A fitted model's guesses for real and hypothetical materials (not simulated directly):

Mg2GaTaO6 in I4/m, 300 K by ML-r²SCAN => κL (isotopically pure) 5.3 W/(m K)
BeAu contact on In2AsP(110) by ML-r2SCAN with HSE06 band edges (remark: this method failed a lab check) => electron injection barrier -0.04 eV
Ca2Ge in Pnma, (001) surface, from the bulk band edges by ML-r²SCAN => VBM depth below vacuum 2.63 eV
HfSc2GeO7 in Fd-3m by ML-r2SCAN0 => static dielectric constant κ 26.2
InPbAsO6 in P-31c by ML-r2SCAN+rVV10 => effective mass of electrons 0.190 m0
YIn3 on β-Ga2O3(-201) by ML-r²SCAN => interface energy per unit area -2.52 J m-2
Im-3m tungsten(110)/R-3c LaCuO3(01-12) interface by ML-r2SCAN+rVV10 (remark: this method failed a lab check) => work of separation 6.00 J m-2
interface of InP0.375As0.625 with In0.875Al0.125As0.8125P0.1875, coherently strained to (001)-oriented InP by ML-HSE06 with spin–orbit coupling (remark: this method failed a lab check) => Ec(In0.875Al0.125As0.8125P0.1875) - Ec(InAs0.625P0.375) 0.09 eV
CuZrBr3Cl in P1 by ML-r2SCAN+rVV10 => estimated bandgap energy 0.80 eV
P-4m2 InGaAs2(100) [zincblende (110)]/Fd-3m silicon(110) interface, lattice match 2 by ML-r2SCAN+rVV10 (remark: this method failed a lab check) => work of separation 2.12 J m-2
NiGa contact on Ga2AsP(110) by ML-r²SCAN => interface energy per unit area 0.99 J m-2
Mg2HgSe2 in P3c1 by ML-r2SCAN+rVV10 => estimated bandgap energy 1.22 eV
hafnium germanate (112) with a rhenium(0001) overlayer by ML-r2SCAN+rVV10 with HSE06 band edges => electron injection barrier 2.69 eV
(010)-oriented LaMn2SiN surface in Cmcm by ML-r²SCAN => specific surface energy 1.59 J m-2
interface of β-Ga1.5In0.5O3 with β-AlGaO3, coherently strained to (001)-oriented β-Al0.5In0.25Ga1.25O3 by an ML model of a dielectric-dependent hybrid with spin–orbit coupling (remark: this method failed a lab check) => Ec(β-AlGaO3) - Ec(β-In0.5Ga1.5O3) 1.17 eV
(01-15)-oriented Al4C3 surface in R-3m, from the bulk band edges by ML-r²SCAN => VBM depth below vacuum 4.27 eV